Estimates, from a fitted model

compound | ML-estimated band-gap energy [eV]
K4O3 [P21/m] 2.79
Zn0.7Sn0.3S 2.03
Rb2Ca3S4O16 7.54
Sr4V2S0.24Se5.76O21 2.85
Al0.64In0.13Ga0.0575Fe0.1725N 2.75
Sb2O0.1S2.9 1.70
Dy2S2.25O0.75 2.93
K0.96Rb0.04PbI3 2.10
In0.5Ga0.5Cu0.78Se2 1.29
VNi3O4 1.73
(ONa4)2CuCl6 2.91
GaSe0.83Te0.17 1.90
KSeBiO [P4/nmm] 1.26
Cd0.43Mg0.57Se 2.94
Sn0.13TePb0.87 0.18
CdP 1.00
NaSn1.69Cd0.31O4 3.59
Zn2InAgSe4 1.42
GeHfS4 2.30
Ba3FeS4F [Pnma] 1.49
TlLa(PSe3)2 2.12
Mn0.85Mg0.15O 3.77
MnC2(ON)2 4.59
KGa5Hg4Te12 1.21
Ni2Ti0.96V0.04O4 2.64
Ba3GaPO7 [P63mc] 4.87
Ti3.2Sn0.8Y2O11 3.35
Na2S0.2Mo0.8O4 4.26
HgS0.8O0.2 [P3221] 2.06
Sr0.67Se0.12S1.88 2.37
FeTb0.8Rh1.2O4 1.39
Rb2La4Cu3.68Ag0.32S9 2.12